Na3Li3Fe2Cu2N8 [#47]; ML-r2SCAN; predicted band gap: 0.00 eV
TaMg2O [#167]; ML-r2SCAN; predicted band gap: 0.00 eV
film of AgMg(110) on Al-terminated 211 MAX-type Ta2AlC(0001); ML-r²SCAN+rVV10 (remark: this method failed a lab check); work of separation: 2.41 J/m²
TlCr5Se8 [#12]; ML-r2SCAN; hole mass: 1.16 m_e
TiSnO3 [#58]; ML-HSE06; electronic permittivity: 5.57
AlF3 [R-3c]; ML-r2SCAN; static dielectric constant: 4.75
AlTiTaN4 [P4122]; ML-r2SCAN; formation energy: -1.42 eV/atom
NdYSc2O6 [#31]; ML-r²SCAN and HSE06; static dielectric constant: 24.6
amorphous In70Y30 oxide; ML-r²SCAN+rVV10 (remark: a learned potential made the glass); Young's modulus: 108 GPa
Ni6CdSi(BO3)6 [#11], (10-2) surface; ML-r2SCAN; ionization potential: 5.66 eV
Ti6C2As [#136]; ML-r2SCAN; mean linear thermal expansion at 300 K: 6.4 ppm/K
non-crystalline Si0.66Mg0.18Sr0.16Ox; an ML model of a learned potential; density: 2.76 g/cm³
CuGaAl2O5 [#156]; ML-r2SCAN; hole mass: 5.2 m_e
BaB2O4 [#14]; ML-r²SCAN+rVV10; shear modulus: 70 GPa
Er3Ni13B2 [Pmm2]; ML-r2SCAN; bulk modulus: 174 GPa
NiSi2N3 [#36], (110) surface; ML-r²SCAN+rVV10; ionization potential: 5.14 eV